Fm-3m BaF2(110) on R-3c Ga2O3(01-12) by ML-r2SCAN+rVV10 with HSE06 band edges -> valence band discontinuity ΔEv (positive if higher in BaF2) -2.15 eV